# Properties predicted by machine learning for known or invented materials (not first-principles results)

ML-r²SCAN run on Cu(Hg) alloy at 750 K finished: grain-boundary segregation free energy ΔG_seg = -0.52 eV